Machine-learning estimates, not calculations

| Crystal | Method | Remark | Ideal work of separation [J/m2] |
|---|---|---|---|
| cubic titanium nickel tin (100)/rhombohedral LaCuO2(01-12) interface | ML-estimated r2SCAN+rVV10 | - | 1.4 |
| trigonal tin disulfide (0001)/tetragonal copper aluminum disulfide (101) interface | ML-estimated r2SCAN+rVV10 | - | 0.3 |
| tetragonal Si3Ge(112) [diamond structure (110)]/orthorhombic Na2PtO2(010) interface | ML-estimated r2SCAN+rVV10 | - | 1.2 |
| tetragonal zirconia(001)/cubic barium telluride (100) interface | ML-estimated r2SCAN+rVV10 | - | 0.7 |
| hexagonal palladium silicide (11-21)/tetragonal copper indium telluride (110) interface | ML-estimated r2SCAN+rVV10 | this method failed a lab check: work of separation | 1.2 |
| hafnium oxide (010) (Pbca)/cubic Sr3BiN(110) interface | ML-estimated r2SCAN+rVV10 | - | 1.1 |
| film of AgMg(110) on pentatitanium trisilicide (10−10) | ML-estimated r2SCAN+rVV10 | this method has passed no lab check, and failed one on pairs that react | 2.2 |
| cubic NiMnSb(100)/tetragonal zinc diphosphide (001) interface | ML-estimated r2SCAN+rVV10 | this method failed a lab check: work of separation | 1.8 |